Approximate values from a learned model (not first-principles results):

Formula  Symmetry  Functional  α_e
orthorhombic BaLaAgS3  Cmcm  ML-r²SCAN+rVV10 and r²SCAN  2.13
Cs3VNi4O9  P4/n  ML-r²SCAN  7.0
rhombohedral Sr9Ca17PbO27  R3m  ML-r²SCAN  3.54
rhombohedral Al7Ga2HgS12  R32  ML-r²SCAN+rVV10 and r²SCAN  1.87
orthorhombic RaHfS3  Pnma  ML-r²SCAN  1.42
tetragonal LiScO2  I41/amd  ML-r²SCAN  2.67
rhombohedral BGeTe  R-3m  ML-r²SCAN+rVV10 and r²SCAN  0.0259
AgMgPS4  Pc  ML-r²SCAN+rVV10 and r²SCAN  1.44
triclinic BaGeAl2S6  P1  ML-r²SCAN  3.9
Bi4O4Se3  Amm2  ML-r²SCAN  1.20
orthorhombic CdCrO4  Cmcm  ML-r²SCAN  4.3
orthorhombic MgSnSe2  Pmc21  ML-r²SCAN+rVV10 and r²SCAN  0.98
hexagonal Ho9Zr4Sc3Cu4S28  P63  ML-r²SCAN  1.61
monoclinic LaNdScInO6  P21/m  ML-r²SCAN  2.16
Cs6Na2Br5F3  Cmc21  ML-r²SCAN+rVV10 and r²SCAN  4.1
Bi2Te2Se  R3m  ML-r²SCAN+rVV10 and r²SCAN  0.38
orthorhombic CaYb2O4  Pnma  ML-r²SCAN  8.7
trigonal Ba3TiSn2O9  P-3m1  ML-r²SCAN  1.83
Fr2AgBiCl6  Cc  ML-r²SCAN+rVV10 and r²SCAN  3.18
orthorhombic Ba(OH)2  Pnma  ML-r²SCAN  3.29
rhombohedral Al6MoO12  R-3  ML-r²SCAN  5.8
hexagonal BaLa2Se4  P-62m  ML-r²SCAN+rVV10 and r²SCAN  1.65
orthorhombic NbO(PO4)  Pna21  ML-r²SCAN  4.3
BaLa2Ga2O7  P42/mnm  ML-r²SCAN  2.25